To the reader: each result here is what a machine-learned model estimates the named functional would give, not a calculation or measurement. Some random noise has been added.

Estimated hybrid DFT (HSE06) capture energy (drop in energy on adding one neutral interstitial to the neutral cluster) for the complex formed when a single Pt interstitial joins a complex of one vacancy and two Al on adjoining lattice sites in Si: about 4.2 eV.
For the Zr<sub>5</sub>Si<sub>3</sub>/Si(111) heterointerface hosting an extra O atom between lattice sites (remark: an idealized interface), the estimated DFT (r2SCAN) segregation energy (minimum dopant energy over interface sites minus its energy within the semiconductor) is -0.7 eV.
For the Cr_i defect at the interface that Ge(100) forms with La (fcc) (remark: an idealized interface), estimated DFT (r2SCAN) gives the segregation energy as about -2.2 eV.
The entry for Cu on Ge's site next to Pd on Ge's site in diamond-cubic Ge (Fd-3m) records the estimated hybrid DFT (HSE06) binding energy (positive if they attract) (between neutral defects) as 0.4 eV.
